Machine-learning estimates, not calculations

ML-predicted HSE06 run on baddeleyite-type HfO2, Y substituting for Hf with B substituting for Hf as its nearest neighbour finished: energy gain upon B_Hf(-1) + Y_Hf(-1) → B_Hf–Y_Hf(-2) = 0.28 eV
ML-estimated HSE06 run on 4H-SiC, Si on C's site next to interstitial Li (remark: shallow levels aren't counted) finished: +1/-1 level, VBM-referenced = 3.02 eV